These calculated values have been blurred a little, so none is exact

compound & symmetry & case & theory & remark & result \\
\hline
monoclinic HfO2 & P21/c & Ba on Hf's site next to a vacancy of O & approximate HSE06 & - & (-/0) acceptor level above the valence band 4.31 eV \\
4H-SiC & P63mc & F on C's site next to Mg on Si's site & approximate HSE06 & at or just beyond a band edge in HSE06 & (+/2+) double donor level above the valence band -0.28 eV \\
HfZrO4 & Pc & Ta on Hf's site next to a vacancy of Hf, an ordered alloy & approximate HSE06 & Ta_Hf–v_Hf(-4) may not be converged & (4-/3-) transition level above the valence band 5.33 eV \\